Surrogate-model predictions for real and hypothetical materials (not calculations):

Task: estimate the ML-r²SCAN result for ZnRh₂Ga₃ (P4/mmm, no. 123).
Answer: incompressibility 150 GPa